Surrogate-model predictions

formula  space group  system  method  remark  result
wurtzite GaN  P63mc  complex of a Se_N substitution and the Ga vacancy  ML-HSE06  shallow levels aren't counted  transition level above valence band (+1/0) 0.98 eV
α-quartz SiO2  -  B_Si-V_Si complex  estimated HSE06  shallow levels aren't counted  position of the -4/-5 level above the VBM 6.28 eV
diamond cubic Si  -  S replacing a Si atom beside Pd at a Si site  ML-HSE06  shallow levels aren't counted  +2/+1 charge-state transition energy above the VBM 0.24 eV
tetragonal SrTiO3  -  Br_O-V_Ti complex  ML-estimated HSE06  shallow levels aren't counted  energy of the -1/-3 transition above the valence band top 1.27 eV
hexagonal La2O3  -  nearest-neighbor pair of Si replacing a La atom and C replacing an O atom  ML-predicted HSE06  shallow levels aren't counted  ε(+3/+1) − E_V 3.18 eV
fluorite CaF2  -  In on Ca's site next to interstitial Cr  ML-estimated HSE06  shallow levels aren't counted  ε(+1/0) above the valence band maximum 7.53 eV
HfZrO4  Pc  one Li atom in place of a host Hf atom next to the O_i defect, an ordered alloy  ML-estimated HSE06  shallow levels aren't counted  -1/-3 ionization level above the VBM 1.97 eV
wurtzite AlN  -  B substituting for Al and Co at an interstitial site side by side  ML-estimated HSE06  shallow levels aren't counted  +1/0 thermodynamic level (from VBM) 4.41 eV
orthorhombic Si2N2O  -  complex of fluorine replacing a nitrogen atom and substitutional selenium on the oxygen sublattice  ML-HSE06  shallow levels aren't counted  +2/0 thermodynamic level (from VBM) 2.72 eV
monoclinic HfO2  -  1NN complex of the Ta-on-Hf substitution with C occupying one Hf site  ML-predicted HSE06  shallow levels aren't counted  transition level above valence band (+1/-1) 4.01 eV
cubic Y2O3  Ia-3  nearest-neighbour configuration of the As-on-O substitution and the Si_Y substitutional defect  ML-estimated HSE06  shallow levels aren't counted  position of the 0/-2 level above the VBM 4.96 eV
crystalline InGaZnO4, with Ga and Zn ordered in rows  -  interstitial Cr next to the Nb_In substitutional defect  ML-estimated HSE06  shallow levels aren't counted  +5/+4 charge-state transition energy above the VBM 0.87 eV
monoclinic ZrO2  P21/c  Nb-on-Zr substitution in the first coordination shell of substitutional Sb on the Zr site  ML-HSE06  shallow levels aren't counted  transition level for -1/-2 relative to the VBM 4.61 eV
β-Ga2O3  -  first-neighbour pair formed by Ca at a site normally held by Ga and the P-on-O substitution  estimated HSE06  shallow levels aren't counted  E(-1/-2) − E_VBM 3.26 eV
rutile SnO2  P42/mnm  S_O-Sn_O pair  ML-estimated HSE06  shallow levels aren't counted  transition level for +4/+2 relative to the VBM 1.48 eV
3C-SiC  -  nearest-neighbor pair of bismuth replacing a carbon atom and aluminum in place of one silicon atom  ML-HSE06  shallow levels aren't counted  transition level for +2/+1 relative to the VBM 0.22 eV